{"compound": "ZnTa₂N₄", "space_group": "Cmcm, #63", "method": "ML-r2SCAN meta-GGA", "total (electronic + ionic) dielectric constant": 182}
{"compound": "Mn₅O₈", "space_group": "C2/m, #12", "method": "ML-r2SCAN, with HSE06's ε∞", "total (electronic + ionic) dielectric constant": 13}